These calculated values have been blurred a little, so none is exact.

For reference, the approximate DFT-HSE06 ΔEm for migration in the (0 0 1) plane for V_Zn-mediated In_Zn diffusion in wurtzite OZn (q=-1) is about 1.4 eV.
In the approximate DFT-HSE06 description of Zn migration by the interstitial mechanism in MgO (Fm-3m, rock-salt, charge +2), the ΔEm for 3D migration is about 1.52 eV.
What does approximate DFT-HSE06 give for the barrier to migration in the [0 1 0] direction of diffusion of interstitial Co in θ-Al2O3 (q=0, unpaired electrons: 1)? about 0.17 eV.
Question: For V_S-mediated Se_S diffusion in zinc-blende SZn (q=0) (remark: The r2SCAN search in 64 sites also met a path whose top is at only about 2.9 eV; The lowest form's or the saddle's largest moves, in the smaller cell and then in HSE06, add up to over 0.8 Å, so HSE06's value is less sure), what is the ΔEm for 3D migration in approximate DFT-HSE06? Answer: 3.23 eV.
Approximate DFT-r2SCAN predicts the barrier to migration in the [0 0 1] direction for diffusion of interstitial Mg in β-N4Si3 (q=+2) to be 0.28 eV.
The entry for Ti migration by the interstitial mechanism in SiC (F-43m, 3C, charge +4) records the approximate DFT-HSE06 ΔEm for 3D migration as about 3.8 eV.
Question: For Mn migration by the interstitial mechanism in SiC (F-43m, 3C, charge +2, unpaired electrons: 5), what is the ΔEm for 3D migration in approximate DFT-HSE06? Answer: 2.6 eV.
For Mo migration by the interstitial mechanism in C (Fd-3m, diamond-cubic, charge 0) (remark: At the highest saddle the closed shell isn't the lowest electronic state), the approximate DFT-HSE06 ΔEm for 3D migration is about 3.98 eV.
Within the approximate DFT-r2SCAN approximation, the ΔEm for migration in the (0 0 1) plane for diffusion of interstitial Be in wurtzite GaN (q=+2) takes the value about 0.61 eV.
With exchange and correlation described by approximate DFT-HSE06, the ΔEm for 3D migration for diffusion of interstitial O in zinc-blende BN (q=0) is 2.3 eV.
Using approximate DFT-r2SCAN, we find that the ΔEm for migration in the (0 0 1) plane for K migration by the interstitial mechanism in La2O3 (P-3m1, hexagonal, charge +1) is about 0.92 eV.
Here the barrier to migration in the [0 1 0] direction for V_Ga-mediated Sc_Ga diffusion in β-Ga2O3 (q=-3) (remark: r2SCAN's barrier changed by -0.47 eV from the smaller supercell to the larger, so it may not be converged in the cell's size) is given by approximate DFT-r2SCAN as about 2.48 eV.
This section concerns diffusion of interstitial Ga in zinc-blende AlAs (q=+1), whose ΔEm for 3D migration in approximate DFT-r2SCAN is about 1.46 eV.
